monolayer PbI2 on ZrSiS by ML-r2SCAN+rVV10 with HSE06 band edges (remark: this method failed a lab check) -> E_c − E_F at the interface 0.59 eV
AgZn₂InSe₄ (I4̄2m) by ML-r2SCAN+rVV10 -> m_e* 0.105 mₑ